Neural-network predictions for materials that may not exist

Within ML-r2SCAN+D3, amorphous germanium-silicon-arsenic-selenium (36 at.% Ge, 9 at.% Si, 6 at.% As and 49 at.% Se) (remark: a learned potential made the glass) is found to have a formation energy of -0.2 eV/atom.